{"formula": "La2Ag6Al3", "sg": "P-62m", "xc": "ML-r2SCAN", "heat of formation [eV atom⁻¹]": -0.2}
{"formula": "RbO(013) with an Au(111) overlayer, coincidence cell 3", "xc": "ML-r2SCAN+rVV10", "remark": "this method failed a lab check", "separation work [J m-2]": 0.6}